Values estimated by a neural network (not simulated directly).

At the ML model of a dielectric-dependent hybrid + SOC level, the β-Al0.5In0.25Ga1.25O3/β-In0.5Al0.5GaO3 heterojunction grown on β-Al0.75Ga1.25O3(010) (remark: this method failed a lab check) shows a ΔEv (β-Al0.5In0.25Ga1.25O3 relative to β-Al0.5In0.5GaO3) of -0.13 eV.
According to an ML model of a dielectric-dependent hybrid + SOC, KTa0.5Sb0.5O3/SrSnO3 on BiInO3(001) (remark: this method failed a lab check) has a ΔEv (KTa0.5Sb0.5O3 relative to SrSnO3) of 0.24 eV.
At the ML model of a dielectric-dependent hybrid + SOC level, the Pb0.5Ba0.5TiO3/Bi0.5La0.5ScO3 heterojunction grown on LaInO3(001) (remark: this method failed a lab check) shows a ΔEv (Ba0.5Pb0.5TiO3 relative to La0.5Bi0.5ScO3) of 0.06 eV.
According to an ML model of a dielectric-dependent hybrid + SOC, the LaSc0.25Ga0.75O3/BaSnO3 heterojunction grown on SrHfO3(001) (remark: this method failed a lab check) has a ΔEv (LaGa0.75Sc0.25O3 relative to BaSnO3) of 0.58 eV.